Approximate values: calculated results with some random noise added.

Note on a bilayer with CdPSe₃ on top of GeSe: electron barrier from the lower sheet into the upper with approximate r²SCAN+rVV10 with HSE06 band edges is -0.95 eV.
In approximate r²SCAN, the transition level above valence band (+1/0) associated with the (C(O) + C(Si)) complex in alpha-quartz silicon(IV) oxide is about 2.35 eV.
According to approximate HSE06, the migration barrier (in all three dimensions) for Cu migration by the interstitial mechanism in Sc2O3 (Ia-3, bixbyite, charge +2, unpaired electrons: 1) equals 0.6 eV.
Note on gold diffusing interstitially in rhombohedral lithium metatantalate (R3c, rhombohedral, q=+1) (remark: The r2SCAN search in 80 sites also met a path whose top is at only about 1.3 eV): migration barrier (within the (0 0 1) plane) with approximate HSE06 is 1.0 eV.
At the approximate r²SCAN with HSE06 band edges level, the hole barrier for a ZrNi contact on Ga₂AsP(001) (remark: this method failed its lab check) is about 0.4 eV.
System: O on N's site next to S on N's site in BN (F-43m); functional: approximate HSE06; transition level below conduction band (+2/0): 0.89 eV.
Approximate r²SCAN+rVV10 with HSE06 band edges puts the electron barrier from the lower sheet into the upper for a bilayer with PtTeS on top of PtTeSe at -0.96 eV.
The value we adopt for the approximate r²SCAN with HSE06 band edges hole barrier of Be₃Co on an a-HfO₂ substrate (remark: a learned potential made the glass; doubtful) is 4.36 eV.
The approximate r²SCAN (Ansatz, unrelaxed) result for the shift of the electron barrier of the phosphorus atom replacing silicon at film site 19, with 7 titanium and 2 silicon neighbours, in wide sample 5 of an amorphous Ti₀.₅₀Si₀.₅₀ contact to silicon is about 0.0 eV.
Applied to vanadium migration by the interstitial mechanism in GeO2 (P42/mnm, rutile, charge +3, unpaired electrons: 2), approximate HSE06 gives the migration barrier (along [0 0 1]) as about 0.55 eV.
For the transition level above valence band (-1/-2) of the (Ti(Al) + Zn(Al)) complex in sapphire (aluminum(III) oxide), approximate HSE06 yields 7.19 eV.
